Neural-network predictions for real and hypothetical materials

When Ti on Ta's site in TaON (C2/m) (in the growth that favours it most) is calculated with ML-r²SCAN with HSE06 band edges (remark: further charges may be stable), the formation energy with Fermi level in mid gap is 1.60 eV. When a Pd atom occupying a Sr lattice site (Pd_Sr) in Hg1 O2 Sr1 (R-3m) is calculated with an ML model of the study of a defect (r²SCAN, against HSE06's band edges, with one trapped carrier's self-interaction removed) (remark: further charges may be stable), the defect's formation energy in mid-gap, under the growth that favours it is 2.09 eV. We ran ML-r²SCAN with HSE06 band edges on F on O's site in Zr3GeO8 (I-42m) (in the growth that favours it most) (remark: further charges may be stable) and found that its formation energy with Fermi level in mid gap is 0.08 eV. When a La atom occupying a Sr lattice site (La_Sr) in Ga2 O6 Sr3 (I4/mmm) (in the growth that favours it most) is calculated with ML-r²SCAN with HSE06 band edges (remark: further charges may be stable), the formation energy with Fermi level in mid gap is -1.28 eV. We ran ML-r²SCAN+rVV10 with HSE06 band edges on a F atom occupying a Te lattice site (F_Te) in In1 Si1 Te3 (C2/m) (in the growth that favours it most) (remark: further charges may be stable) and found that its formation energy with Fermi level in mid gap is 0.86 eV. When Cu on Ga's site in Mg2GaSbN4 (Pmn21) is calculated with an ML model of the study of a defect (r²SCAN, against HSE06's band edges) (remark: further charges may be stable), the defect's formation energy in mid-gap, under the growth that favours it is 3.08 eV. We ran ML-r²SCAN with HSE06 band edges on a K atom occupying a Ba lattice site (K_Ba) in Ba4 In2 O7 (P21/c) (in the growth that favours it most) (remark: further charges may be stable) and found that its formation energy with Fermi level in mid gap is 0.09 eV. When an As atom occupying an Al lattice site (As_Al) in Al1 Na1 Se2 (I4/mcm) (in the growth that favours it most) is calculated with ML-r²SCAN+rVV10 with HSE06 band edges (remark: further charges may be stable), the formation energy with Fermi level in mid gap is 1.04 eV. When an Al atom occupying a Ge lattice site (Al_Ge) in Ag1 Ge1 In1 Te4 (I-4) (in the growth that favours it most) is calculated with ML-r²SCAN+rVV10 with HSE06 band edges (remark: further charges may be stable), the formation energy with Fermi level in mid gap is 0.04 eV. We ran an ML model of the study of a defect (r²SCAN, against HSE06's band edges, with one trapped carrier's self-interaction removed) on As on Se's site in PbSeO4 (C2/c) (remark: further charges may be stable) and found that its defect's formation energy in mid-gap, under the growth that favours it is 0.36 eV. When a missing Mg atom (v_Mg) in C2 Mg1 S1 Si1 Te3 (Cm) (in the growth that favours it most) is calculated with ML-r²SCAN with HSE06 band edges (remark: further charges may be stable), the formation energy with Fermi level in mid gap is 1.07 eV.